Output of a DFT surrogate for real and hypothetical materials:

Compound; Space group; Functional; Debye temperature [K]
tetragonal Cu₃GaCrLaGe₄; P-4m2; ML-r²SCAN; 324
Au4AlP10; P4/mmm; ML-r²SCAN; 327